Predictions of a model fitted to DFT for real and hypothetical materials (not simulated directly).

Task: estimate the ML-r²SCAN result for LaNiRuAs2 in P4/nmm.
Answer: bulk modulus B 139 GPa